README: all listed values are machine-learned estimates of what the stated method would give and should not be cited as calculations or measurements. Some random noise has been added.

Based on ML-predicted r²SCAN, the bulk-to-interface transfer energy (dopant energy at the best interface site minus that in the semiconductor) for sulfur occupying one Si site placed at the Al-on-Si(110) interface (remark: an idealized interface) is estimated at -3.0 eV.
In this work, the segregation energy per atom (most stable interface position minus a position inside the semiconductor) for an extra tungsten atom between lattice sites at the interface that Si(001) forms with V3Ge (remark: an idealized interface) at the ML-predicted r²SCAN level is about -3.0 eV.
Question: For magnesium on a host lattice site at the junction of a-Al0.6Ti0.4O1.7 and Si(001) (remark: an idealized interface; a learned potential made the glass), what is the bulk-to-interface transfer energy (dopant energy at the best interface site minus that in the semiconductor) in ML-predicted r²SCAN? Answer: -0.96 eV.
As for one aluminum atom in an interstitial position at the interface between a-Al2O3 and Si3Ge(001) (remark: an idealized interface; a learned potential made the glass), the segregation energy per atom (most stable interface position minus a position inside the semiconductor) with ML-predicted r²SCAN comes out at about -3.7 eV.
With ML-predicted r²SCAN, the best-site segregation energy (interface minus semiconductor interior) for Mo3Ga on Si(111) with a substitutional boron atom at the interface (remark: an idealized interface) is -0.7 eV.
ML-predicted r²SCAN | the Ba/SiGe(110) heterointerface hosting substitutional sulfur on the Si site (remark: an idealized interface) | dopant segregation energy | about -3.83 eV
Note that the ML-predicted r²SCAN interface segregation energy for an extra palladium atom between lattice sites where LaIr2 meets SiGe(001) (remark: an idealized interface) is -1.6 eV.
Entry for a single indium atom replacing Si at the Ni2Ga3/Si(001) interface (remark: an idealized interface): ML-predicted r²SCAN segregation energy per dopant atom = about -1.1 eV.
